# A fitted model's guesses

Formula  Symmetry  System  Method  Remark  Result
amorphous 91Al2O3-9Sc2O3 (mol%)  -  -  ML-r2SCAN+rVV10  a learned potential made the glass  Young's modulus 157 GPa
a-SiO2/a-HfO2 (oxide layer: 50% Sn + 50% In)  -  -  ML-r²SCAN  a learned potential made the glass; this method failed a lab check; the HfO2 is largely crystalline  ΔVt -0.082 V
Ba2YScSe5  Fmmm  -  ML-r²SCAN  -  predicted band gap Eg 1.36 eV
La3AlC3  Pmma  -  ML-r2SCAN+D4  -  compression modulus 66 GPa
Ca2OTe  Cmcm  -  ML-r²SCAN  without LO-TO splitting  ω_max(Γ) 463 cm-1
amorphous Zn10O62Te28  -  -  ML-r2SCAN with HSE06's shift  a learned potential made the glass; this method failed a lab check  predicted Tauc band gap 3.26 eV
Mg3MoN4  Pmn21  (010) surface  ML-r2SCAN+rVV10  -  ionization potential 4.96 eV
La4PdPTe2  P2/m  -  ML-r2SCAN+rVV10  -  shear modulus μ 27.3 GPa
Ca2InZrTe5  Cmc21  -  ML-HSE  -  predicted band gap Eg 0.00 eV
HfFe8Si4  Immm  -  ML-GGA-PBEsol  -  intrinsic resistivity at 300 K 85 uOhm cm
Ag2ZnGeTe4  Pc  temperature: 300  ML-r²SCAN  -  κL (avg., isotopically pure, 300 K, r2SCAN-BTE) 0.99 W m⁻¹ K⁻¹
Mg3Ni2Pd4O4F14  P-1  -  ML-r2SCAN+U  -  me* 3.9 m_e
W2IrTe6  P-31m  -  ML-r2SCAN+rVV10  -  predicted band gap Eg 0.00 eV
Rb3CaB5H20  P1  -  ML-HSE06 with spin-orbit coupling where it matters, averaged at 300 K, over all directions  -  average hole effective mass (HSE06) 6.0 m_e
amorphous N92P6Zr2  -  -  ML-r²SCAN  a learned potential made the glass; the modulus is about 15% above a fully relaxed glass's  Young's modulus 44.4 GPa
NaFr4KSb2  R3m  -  ML-r2SCAN+rVV10  -  me* 0.154 m_e
amorphous Al67Y21Nb12 oxynitride with 5% N  -  -  ML-r2SCAN+rVV10  a learned potential made the glass  volumetric mass density 3.97 g/cm^3
HfTi2Mo(201) slab  P4/mmm  -  ML-r²SCAN  -  surface energy per unit area 2.01 J/m^2
Si15H12F2O4S  P-1  -  ML-r2SCAN+rVV10  -  hole effective mass mp* 2.75 m_e
amorphous Si63Y24Al13 oxide  -  -  ML-r²SCAN  a learned potential made the glass  formation energy per atom (ΔEf) -3.15 eV atom⁻¹
ZrNiSn  F-43m  N incorporated on the Sn sublattice  ML-r2SCAN with HSE06 band edges  further charges may be stable  charge-state transition level (+1/0) referenced to the VBM 0.13 eV
AgMg(110) coating on ZrSiO4(100)  -  -  ML-r2SCAN+rVV10  this method failed a lab check  interfacial cleavage energy 0.98 J/m^2
Sc6TiBe2Si4Ge2  P-3m1  -  ML-r²SCAN  -  shear modulus μ 76 GPa
amorphous SiO2/HfO2 with an oxide layer of 75% P and 25% Tl  -  -  ML-r²SCAN  a learned potential made the glass; this method failed a lab check; the HfO2 is largely crystalline  ΔVt -0.810 V